Estimates, from a fitted model

For each compound: ML-estimated volume per atom [Å³ per atom]; ML-estimated bulk modulus [GPa]; ML-estimated heat of formation [eV/atom]
Co2CrSbO6: 10.4 190 -1.71
ZnNb2H12Si4O14: 11.0 29 -1.72
CoPdF6: 12.3 29 -1.76
K3NaTe2S8: 28 18 -0.69
Mg6As6H4O23: 11.2 70 -2.00
Tl2BiSb2S7: 26 26 -0.31
Cs0.7K0.3H5C5: 12.3 11 -0.04
Re2Si4OsO4: 13.0 190 -1.27
Ge12Ce3Tc4 (P63/mmc): 18.5 110 -0.52
Y6Be6Ge3TeO23: 11.5 150 -3.06
Rb2NaLaB2O6 (Pbcm): 15.0 60 -2.75
K4MgAs2: 37 17 -0.57
HgSr2N2: 21 62 -0.56
TlH7Te5N2FO4: 16.0 20 -0.58
PrHTeO5: 12.2 110 -2.12
K2SbGeSe5: 30 18 -0.74
Mn0.9Cd0.1Sb: 22 44 -0.21
SbZnBrO2: 19.2 35 -1.42
CaGeH12O6F6: 9.3 27 -1.73
Al7Co3Se2O7: 12.4 140 -2.20
NaCaAs: 25 41 -1.02
Li3ErO2F5: 10.6 57 -3.02
orthorhombic NaNdAl4Se8 (Fddd): 25 33 -1.32
La2Hf0.1Zr1.9O7: 14.2 170 -3.87